# Properties predicted by machine learning for known or invented materials

## Fe7Te4Pd2 (P1)
ML-r²SCAN results
B/G: 2.52

## BaSr2Zr2Cu2Se2F12 (P4mm)
ML-r²SCAN results
B/G: 2.48

## KBiSe2 (C2/c)
ML-r2SCAN+rVV10 results
B/G: 1.91

## Fe3Cu3B2 (P21)
ML-r²SCAN results
B/G: 2.16

## LaNiZn2B (P4/mmm)
ML-r²SCAN results
B/G: 2.01

## Nb7Bi4 (C2/m)
ML-r²SCAN results
B/G: 2.30

## Al4Hg2TeSe6 (P212121)
ML-r2SCAN+rVV10 results
B/G: 1.96

## CsMoF6 (Immm)
ML-r2SCAN+U results
B/G: 2.80